Surrogate-model predictions for possibly hypothetical materials (not first-principles results)

When CsK₃Pa₂Ag₂S₂O₆ in P2/m, monoclinic is calculated with ML-r²SCAN+rVV10, the conduction-band effective mass is 3 m₀.
When Sr₄YCuRh₂O₁₀ in Cmc2₁, orthorhombic is calculated with ML-HSE06, the estimated energy gap is 1.0 eV.
When the interface of AlGaAs (Al fraction 0.4375) with GaAsP (P fraction 0.6875) on a (001) GaAs substrate is calculated with ML-HSE06 with spin–orbit coupling (remark: this method failed a lab check), the conduction-band offset (GaAs₀.₃₁₂₅P₀.₆₈₇₅ minus Al₀.₄₃₇₅Ga₀.₅₆₂₅As) is -0.2 eV.
When SrY2S4 in Pnma is calculated with ML-r²SCAN+rVV10, the average lattice thermal conductivity κ_L at 300 K without isotope scattering (Boltzmann transport equation, r2SCAN) is 2.8 W/(m·K).
When BaMgAsO₄·6H₂O in Pmn2₁, orthorhombic is calculated with ML-r²SCAN+rVV10, the estimated energy gap is 4.4 eV.
We ran ML-r²SCAN on the Hf₆V₆Fe₉Cu₂Pd₄ (105) surface in I4/mmm, tetragonal and found that its surface energy σ is 2.2 J m-2.
When the Cd₁₄TiSe₁₆ (100) surface in P4̄2₁m, tetragonal is calculated with ML-r²SCAN+rVV10, the surface energy σ is 0.5 J m-2.
When Si0.6875Ge0.3125/Si0.5Ge0.5 on Si0.375Ge0.625(001) is calculated with ML-HSE06 with spin–orbit coupling (remark: this method failed a lab check), the valence-band offset (Si₀.₆₈₇₅Ge₀.₃₁₂₅ minus Si₀.₅Ge₀.₅) is -0.1 eV.
When the Y₂SbS (101̄4) surface in R3̄m, rhombohedral is calculated with ML-r²SCAN+rVV10, the surface energy σ is 0.7 J m-2.
We ran ML-r²SCAN with hybrid band edges on amorphous Zr0.8Al0.2O1.9 on 3C-SiC (remark: a learned potential made the glass; this method failed a lab check) and found that its conduction-band offset (Zr₀.₈Al₀.₂O₁.₉ minus 3C-SiC) is 2.1 eV.
When the Zr₇TeSe₁₉ (21̄1̄3) surface in R3̄, rhombohedral (from the bulk band edges) is calculated with ML-r²SCAN+rVV10, the VBM depth below vacuum is 5.5 eV.
When a Nb₃Al₂C(100) (P4₁32)/GaSb(110) (F4̄3m) stack is calculated with ML-r²SCAN+rVV10 with HSE06 band edges (remark: this method failed a lab check), the electron barrier height is 0.5 eV.
When a-GeB (atomic ratio Ge:B = 56:44) is calculated with ML-r²SCAN (remark: a learned potential made the glass; the modulus is about 15% above a fully relaxed glass's), the Young's modulus is 111 GPa.
We ran ML-DD-RSH-CAM on a Hf substitutional on La in Ca₂La₃Nb₃O₁₄ in P1, triclinic (remark: further charges may be stable) and found that its (0/+) level relative to the valence band maximum is 4.8 eV.
We ran ML-r²SCAN on CaPbK2O6 in R3 and found that its ΔH_f is -1.5 eV per atom.
When V₂NbMg₃ in P4/mmm, tetragonal is calculated with ML-r²SCAN, the Drude plasma frequency is 3.1 eV.